Machine-learning estimates, not calculations

Sc(0001) on HfO2(111) (baddeleyite structure) was studied in estimated r2SCAN+rVV10 (remark: this method failed a lab check: a work of adhesion's change between two substrates), where its interface separation energy equals 2.08 J/m2.
Within estimated r2SCAN+rVV10, TaC(100) [Fm$\bar{3}$m]/AuZn(100) [Pm$\bar{3}$m] is found to have a work of separation per unit area of 2.8 J/m2.
NiAl(111) [Pm$\bar{3}$m]/RuB$_{2}$(110) [Pmmn] was studied in estimated r2SCAN+rVV10, where its work of separation per unit area equals 3.68 J/m2.
Within estimated r2SCAN+rVV10, LaRh$_{2}$(110) [Fd$\bar{3}$m]/Ta(110) [Im$\bar{3}$m] is found to have a work of separation per unit area of 4.38 J/m2.
Ti$_{3}$AlC(111) [Pm$\bar{3}$m]/ThRh$_{3}$(111) [Pm$\bar{3}$m] was studied in estimated r2SCAN+rVV10, where its work of separation per unit area equals 4.85 J/m2.
ScB$_{2}$(11$\bar{2}$0) [P6/mmm]/Er(10$\bar{1}$0) [P6$_{3}$/mmc] was studied in estimated r2SCAN+rVV10, where its work of separation per unit area equals 3.79 J/m2.
Within estimated r2SCAN+rVV10, Ag(100) [Fm$\bar{3}$m]/MgGeAs$_{2}$(100) [I$\bar{4}$2d] (remark: this method failed a lab check: work of separation) is found to have a work of separation per unit area of 1.13 J/m2.
Within estimated r2SCAN+rVV10, ThSiO$_{4}$(110) [I4$_{1}$/amd]/ZnCl$_{2}$(110) [Pna2$_{1}$] is found to have a work of separation per unit area of 0.95 J/m2.
Sc$_{2}$C(0001) [P$\bar{3}$m1]/LaInO$_{3}$(110) [Pnma] was studied in estimated r2SCAN+rVV10 (remark: this method failed a lab check: work of separation), where its work of separation per unit area equals 3.49 J/m2.
Within estimated r2SCAN+rVV10, PtSi(101) [Pnma]/KN$_{3}$(112) [I4/mcm] (remark: this method failed a lab check: work of separation) is found to have a work of separation per unit area of 0.54 J/m2.
Th(111) [Fm$\bar{3}$m]/AuSn(0001) [P6$_{3}$/mmc] was studied in estimated r2SCAN+rVV10, where its work of separation per unit area equals 2.99 J/m2.
Within estimated r2SCAN+rVV10, W(100) [Im$\bar{3}$m]/SrTl(111) [Pm$\bar{3}$m] is found to have a work of separation per unit area of 2.42 J/m2.
Within estimated r2SCAN+rVV10, I4/mmm Pt2Si(101) on Fm-3m Au(100) is found to have a work of separation per unit area of 2.39 J/m2.
P213 PdGa(100) on Cmcm VB(010) was studied in estimated r2SCAN+rVV10, where its work of separation per unit area equals 3.59 J/m2.
Within estimated r2SCAN+rVV10, Ba$_{3}$SnO(111) [Pm$\bar{3}$m]/ZrTe(11$\bar{2}$0) [P$\bar{6}$m2] is found to have a work of separation per unit area of 1.77 J/m2.
Co$_{2}$B(110) [I4/mcm]/YSi$_{2}$(10$\bar{1}$1) [P6/mmm] was studied in estimated r2SCAN+rVV10, where its work of separation per unit area equals 3.96 J/m2.
PtCoO$_{2}$(01$\bar{1}$2) [R$\bar{3}$m]/HfH$_{2}$(101) [I4/mmm] was studied in estimated r2SCAN+rVV10, where its work of separation per unit area equals 2.87 J/m2.
OsAl$_{2}$(001) [I4/mmm]/MoTe$_{2}$(0001) [P6$_{3}$/mmc] was studied in estimated r2SCAN+rVV10, where its work of separation per unit area equals 0.94 J/m2.
Within estimated r2SCAN+rVV10, Ama2 Sr2GeSe4(010) on F-43m GaSb(110) is found to have a work of separation per unit area of 0.53 J/m2.
Within estimated r2SCAN+rVV10, Re(0001) [P6$_{3}$/mmc]/Pd$_{3}$S(111) [Cmcm] is found to have a work of separation per unit area of 3.63 J/m2.
Fd-3m LaPt2(110) on I-42d ZnGeP2(110) was studied in estimated r2SCAN+rVV10 (remark: this method failed a lab check: work of separation), where its work of separation per unit area equals 2.28 J/m2.
Cs$_{2}$PbCl$_{6}$(100) [Fm$\bar{3}$m]/Cd$_{2}$GeAs$_{4}$(001) [Pnma] was studied in estimated r2SCAN+rVV10, where its work of separation per unit area equals 0.32 J/m2.
F-43m AlP(110) on P21 Te2O5(001) was studied in estimated r2SCAN+rVV10, where its work of separation per unit area equals 1.72 J/m2.
LaB$_{6}$(111) [Pm$\bar{3}$m]/Zr(0001) [P6$_{3}$/mmc] was studied in estimated r2SCAN+rVV10, where its work of separation per unit area equals 3.35 J/m2.